Machine-learning estimates, not calculations

When the 1NN complex of Se on the Si sublattice with Pd substituting for Si in silicon is calculated with ML-HSE06 (remark: shallow levels aren't counted), the distance of the +2/+1 level below the conduction band is 0.88 eV.
We ran surrogate HSE06 on a single Sn atom replacing Si and a single Sc atom replacing Si side by side in 4H-SiC (remark: shallow levels aren't counted) and found that its energy of the 0/-1 transition below the conduction band bottom is 2.61 eV.
We ran surrogate HSE06 on substitutional C on the O sublattice paired with a F atom occupying an O site in wurtzite BeO (remark: shallow levels aren't counted) and found that its transition level below conduction band (+3/+2) is 7.74 eV.
We ran estimated HSE06 on N on O's site next to a vacancy of Si in α-quartz SiO2 (remark: shallow levels aren't counted) and found that its transition level below conduction band (+1/0) is 4.93 eV.
We ran ML-estimated HSE06 on a nearest-neighbor pair of Si substituting for O and P replacing an Al atom in α-Al2O3 (remark: shallow levels aren't counted) and found that its energy of the +1/0 transition below the conduction band bottom is 4.19 eV.
When a vacant Si site beside Y substituting for Si in β-Si3N4 is calculated with ML-predicted HSE06 (remark: shallow levels aren't counted), the transition level below conduction band (0/-1) is 4.43 eV.
When the Sc_Hf-Na_i pair in polar orthorhombic HfO2 is calculated with ML-HSE06 (remark: shallow levels aren't counted), the 0/-2 level below the conduction band minimum is 0.28 eV.
When a vacant La site and one Fe atom in an interstitial position on neighbouring sites in rhombohedral LaAlO3 is calculated with ML-estimated HSE06 (remark: shallow levels aren't counted), the ε(-2/-3) measured down from the conduction band edge is 0.33 eV.
When one La atom in place of a host Zr atom and the Zr-on-Hf substitution side by side in HfZrO4 in Pc (an ordered alloy) is calculated with surrogate HSE06 (remark: shallow levels aren't counted), the +1/0 thermodynamic level below the CBM is 4.92 eV.
When the Sc_In substitutional defect and one Zn atom in place of a host In atom side by side in bixbyite In2O3 in Ia-3 is calculated with estimated HSE06 (remark: shallow levels aren't counted), the distance of the 0/-1 level below the conduction band is 1.61 eV.
We ran ML-HSE06 on a nearest-neighbor pair of a Nb_Sn substitution and a C_O substitution in rutile SnO2 (remark: shallow levels aren't counted) and found that its transition level below conduction band (+3/0) is 0.68 eV.
When sulfur replacing an oxygen atom paired with silicon substituting for oxygen in rutile GeO2 in P42/mnm is calculated with estimated HSE06 (remark: shallow levels aren't counted), the E_C − ε(0/-1) is 0.59 eV.
When Al on C's site next to Ga on C's site in C in Fd-3m is calculated with estimated HSE06 (remark: shallow levels aren't counted), the -1/-2 transition level relative to the CBM (downward) is 0.75 eV.
We ran estimated HSE06 on a complex of Sn on the Ge site and interstitial Be in diamond-cubic Ge (remark: shallow levels aren't counted) and found that its +2/0 transition level relative to the CBM (downward) is 0.42 eV.
When Se on the O sublattice paired with a single Lu atom replacing Sc at nearest-neighbour distance in cubic Sc2O3 in Ia-3 is calculated with ML-estimated HSE06 (remark: shallow levels aren't counted), the +2/0 thermodynamic level below the CBM is 3.99 eV.
We ran ML-HSE06 on N in place of one Al atom next to Re in place of one Al atom in wurtzite AlN (remark: shallow levels aren't counted) and found that its charge transition level (-2/-3) below the conduction band minimum is 0.8 eV.
We ran ML-predicted HSE06 on the C_O-O_i complex in β-Ga2O3 (remark: shallow levels aren't counted) and found that its charge transition level (+4/+2) below the conduction band minimum is 2.38 eV.
When an extra, interstitial hydrogen atom paired with an extra, interstitial nitrogen atom in bixbyite Y2O3 is calculated with ML-HSE06 (remark: shallow levels aren't counted), the +3/+2 transition level relative to the CBM (downward) is 4.32 eV.
When substitutional Zr on the W sublattice beside a N_Se substitution in bulk 2H-WSe2 is calculated with ML-predicted HSE06 (remark: shallow levels aren't counted), the energy of the -1/-2 transition below the conduction band bottom is 0.62 eV.
When the 1NN complex of Cl occupying one O site with interstitial Zn in wurtzite ZnO in P63mc is calculated with ML-HSE06 (remark: shallow levels aren't counted), the charge transition level (+3/+1) below the conduction band minimum is 0.22 eV.
We ran ML-estimated HSE06 on a vacancy of N next to a vacancy of N in wurtzite GaN (remark: shallow levels aren't counted) and found that its charge transition level (+4/+2) below the conduction band minimum is 3.1 eV.
When the Ni_Zr substitutional defect and the C_i defect side by side in monoclinic ZrO2 is calculated with ML-estimated HSE06 (remark: shallow levels aren't counted), the depth of the -4/-5 level below the CBM is 0.02 eV.
When a nearest-neighbor pair of a P_O substitution and substitutional Ge on the Ti sublattice in anatase (TiO2) is calculated with ML-predicted HSE06 (remark: shallow levels aren't counted), the distance of the +7/+5 level below the conduction band is 1.96 eV.
When the Ag_Mo-Ti_Mo complex in bulk 2H-MoS2 is calculated with ML-predicted HSE06 (remark: shallow levels aren't counted), the ε(-1/-2) measured down from the conduction band edge is 0.68 eV.
When an Al_Ga substitution paired with Zr at a Ga site in zinc-blende GaP is calculated with ML-predicted HSE06 (remark: shallow levels aren't counted), the transition level below conduction band (+1/0) is 0.43 eV.
When the Se_O-Y_Hf complex in HfSiO4 in I41/amd is calculated with ML-HSE06 (remark: shallow levels aren't counted), the E_C − ε(+3/+2) is 6.36 eV.
We ran ML-HSE06 on substitutional W on the In sublattice beside Hf at a Ga site in CuAu-I ordered InGaAs2 in P-4m2 (an ordered alloy) (remark: shallow levels aren't counted) and found that its ε(+2/+1) measured down from the conduction band edge is 0.02 eV.
When the Br_S substitutional defect paired with substitutional Sr on the W site at nearest-neighbour distance in 2H-WS2 is calculated with estimated HSE06 (remark: shallow levels aren't counted), the E_C − ε(0/-1) is 1.18 eV.
We ran ML-predicted HSE06 on a complex of titanium at an aluminum site and a chlorine atom at an interstitial site in zinc-blende AlAs (remark: shallow levels aren't counted) and found that its 0/-1 level below the conduction band minimum is 0.63 eV.
When Hf occupying one Zn site paired with Ge at a site normally held by Zn at nearest-neighbour distance in zinc-blende ZnS is calculated with ML-estimated HSE06 (remark: shallow levels aren't counted), the +2/+1 transition level relative to the CBM (downward) is 0.92 eV.
When a nearest-neighbor pair of Zn at a Ce site and Sr at a Ce site in ceria (CeO2) in Fm-3m is calculated with ML-estimated HSE06 (remark: shallow levels aren't counted), the E_C − ε(-2/-3) is 2.01 eV.
We ran ML-HSE06 on an Al_Zn substitution paired with substitutional lanthanum on the gallium sublattice in InGaZnO4 in P2/m (an ordered alloy) (remark: shallow levels aren't counted) and found that its transition level below conduction band (+2/+1) is 2.93 eV.